| Formula | Symmetry | Method | Direct optical absorption coefficient α at λ = 589 nm [per μm] |
|---|---|---|---|
| BaCd2Se3 | Cc | ML-r2SCAN+rVV10 shifted to the HSE06 gap | 0.9 |
| CeCoH6 | R-3m | ML-r2SCAN shifted to the HSE06 gap | 0.1 |
| HgAt3 | C2 | ML-r2SCAN shifted to the HSE06 gap + spin-orbit coupling | 32.8 |
| Ca3WO6 | P21/c | ML-r2SCAN shifted to the HSE06 gap | 0.0 |
| Cs2Se2 | P-62m | ML-r2SCAN+rVV10 shifted to the HSE06 gap | 0.1 |
| TlNa2CuO2 | I4mm | ML-r2SCAN shifted to the HSE06 gap | 0.0 |
| TlGeClF2 | P2_12_12_1 | ML-r2SCAN+rVV10 shifted to the HSE06 gap | 0.0 |
| SnCeH2S2 | P-6m2 | ML-r2SCAN shifted to the HSE06 gap | 23.6 |
| Y3BeCrS7 | P6_3 | ML-r2SCAN+rVV10 shifted to the HSE06 gap | 0.7 |
| Na4ZnSi2O7 | P-1 | ML-r2SCAN shifted to the HSE06 gap | 0.0 |
| MgFeMn3O8 | R-3m | ML-r2SCAN+U shifted to the HSE06 gap | 0.0 |
| AgVF6 | P4_2/mcm | ML-r2SCAN shifted to the HSE06 gap | 0.0 |
| RbTaO3 | R3c | ML-r2SCAN shifted to the HSE06 gap | 0.0 |
| BaZnNiF6 | P-31c | ML-r2SCAN+U shifted to the HSE06 gap | 0.0 |
| TlMoF6 | R-3 | ML-r2SCAN shifted to the HSE06 gap | 0.0 |
| Si10H13Cl2P | Fdd2 | ML-r2SCAN+rVV10 shifted to the HSE06 gap | 0.0 |
| ordered K1.5Na0.5MgSn | Pm | ML-r2SCAN shifted to the HSE06 gap | 64.1 |
| GaBrF6 | Fm-3m | ML-r2SCAN shifted to the HSE06 gap | 0.0 |
| KScSiO4 | Pnma | ML-r2SCAN shifted to the HSE06 gap | 0.0 |
| Mg2PAt | R-3m | ML-r2SCAN+rVV10 shifted to the HSE06 gap | 0.0 |
| AgCdAsSe4 | I-4 | ML-r2SCAN+rVV10 shifted to the HSE06 gap | 7.4 |
| C8H8AgCl3N4O3S | P-1 | ML-r2SCAN+rVV10 shifted to the HSE06 gap | 0.0 |
| Cd2EuI6 | R-3m | ML-r2SCAN+rVV10 shifted to the HSE06 gap | 0.0 |
| Li5AlSi2O8 | C2 | ML-r2SCAN shifted to the HSE06 gap | 0.0 |